Formula  Space group  Case  Method  Ionization energy [eV]
Sn$_2$MnTiCa$_2$Sr$_2$O$_{10}$  C2/c  (001) slab  ML-r2SCAN+U  3.82
KTaSi3O9  P-6c2  (0001) surface  ML-r²SCAN  4.40
AcYO₃(101̄4)  P6₃/mmc  -  ML-r²SCAN  4.93
NpTlNaTe$_3$  P2$_1$/m  (001) slab  ML-r2SCAN+rVV10  4.45